Values estimated by a neural network for known or invented materials

Task: estimate the ML-r2SCAN result for Cu1 Ni6 Rh1 in No. 69.
Answer: electron-phonon resistivity at 300 K 4.64 μΩ-cm

Q: What does ML-PBEsol give for Cu2 Pd5 U1 in No. 31?
A: The electron-phonon resistivity at 300 K is 29.7 μΩ-cm.

Q: What does ML-r2SCAN give for B8 Eu2 Ni1 Ru2 Si3 in No. 55?
A: The electron-phonon resistivity at 300 K is 65 μΩ-cm.

Q: What does ML-r2SCAN give for SrPdSi3 in I4mm?
A: The electron-phonon resistivity at 300 K is 21.8 μΩ-cm.

Q: What does ML-PBEsol give for Pd1 Zn8 in No. 139?
A: The electron-phonon resistivity at 300 K is 6.4 μΩ-cm.

Q: What does ML-PBEsol give for MgPt3Si2 in P63/mmc?
A: The electron-phonon resistivity at 300 K is 15.7 μΩ-cm.

Task: estimate the ML-PBEsol result for In12Ga3Ag28Sn2 in Pmm2.
Answer: electron-phonon resistivity at 300 K 15.4 μΩ-cm

Task: estimate the ML-r2SCAN result for Hf1 Ir5 Ta4 in No. 123.
Answer: electron-phonon resistivity at 300 K 16.9 μΩ-cm

Q: What does ML-PBEsol give for Mn4 P2 U1 in No. 136?
A: The electron-phonon resistivity at 300 K is 113 μΩ-cm.

Task: estimate the ML-r2SCAN result for As2 Cu1 Ga2 Pd1 in No. 38.
Answer: electron-phonon resistivity at 300 K 37.7 μΩ-cm

Task: estimate the ML-r2SCAN result for H1 Re1 V2 in No. 119.
Answer: electron-phonon resistivity at 300 K 10.9 μΩ-cm

Q: What does ML-r2SCAN give for As2 Au1 Cu1 Sr2 in No. 187?
A: The electron-phonon resistivity at 300 K is 51 μΩ-cm.

Q: What does ML-PBEsol+SOC give for Ti3Nb in Cmcm?
A: The electron-phonon resistivity at 300 K is 96 μΩ-cm.

Task: estimate the ML-PBEsol result for B2 Ga1 Hf1 La3 N3 in No. 194.
Answer: electron-phonon resistivity at 300 K 49 μΩ-cm

Q: What does ML-r2SCAN give for Ru1 Si2 Y1 in No. 63?
A: The electron-phonon resistivity at 300 K is 30.1 μΩ-cm.

Q: What does ML-PBEsol+SOC give for Al9 Ba1 Mn2 in No. 191?
A: The electron-phonon resistivity at 300 K is 51 μΩ-cm.